orthorhombic Ag₂BaSnSe₄(010) covered by trigonal NiTe₂(0001) by ML-r2SCAN+rVV10 → shortest distance across 3.11 Å
monoclinic NdCuS₂(001) covered by rock-salt ThGe(100) by ML-r2SCAN+rVV10 → shortest distance across 2.55 Å
zinc-blende BN(110) covered by hexagonal MoP(10-10) by ML-r2SCAN+rVV10 → shortest distance across 2.04 Å
Cmcm BaZnOS(110) on Fm-3m Cu(100), fit 2 by ML-r2SCAN+rVV10 → shortest distance across 2.00 Å
α-CaF₂(110) covered by orthorhombic RuSb₂(010) by ML-r2SCAN+rVV10 → shortest distance across 2.78 Å
tetragonal HgCdTe₂(001) [zincblende (100)] covered by ε-Ni₃N(0001) by ML-r2SCAN+rVV10 → shortest distance across 2.47 Å
Cmce CoGe2(201) on I4/mcm Zr2Si(211) by ML-r2SCAN+rVV10 → shortest distance across 2.29 Å
tetragonal InGaSb₂(112) [zincblende (110)] covered by rhombohedral RbTmO₂(0001) by ML-r2SCAN+rVV10 → shortest distance across 3.70 Å
Pm-3m VTc(100) on P-3m1 Ni2In3(10-10) by ML-r2SCAN+rVV10 → shortest distance across 2.47 Å
orthorhombic perovskite BaPbO₃(121) covered by hexagonal Tb(10-10), lattice match 2 by ML-r2SCAN+rVV10 → shortest distance across 2.10 Å
tetragonal PdHg(101) covered by trigonal CaMg₂Bi₂(0001) by ML-r2SCAN+rVV10 → shortest distance across 2.56 Å
rhombohedral RbLaO₂(0001) covered by orthorhombic Fe₃Al₂Si₄(010) by ML-r2SCAN+rVV10 → shortest distance across 3.55 Å
bixbyite Lu₂O₃(110) covered by hexagonal NdGa₂(10-12) by ML-r2SCAN+rVV10 → shortest distance across 2.20 Å
cubic AlAs(100) covered by β-Ta₂N(10-10) by ML-r2SCAN+rVV10 → shortest distance across 2.01 Å
zircon-type ZrSiO₄(110) covered by B1 ThSe(100) by ML-r2SCAN+rVV10 → shortest distance across 2.33 Å
tetragonal AlInAs₂(100) [zincblende (110)] covered by hexagonal Hf₃Al₃C₅(0001) by ML-r2SCAN+rVV10 → shortest distance across 2.47 Å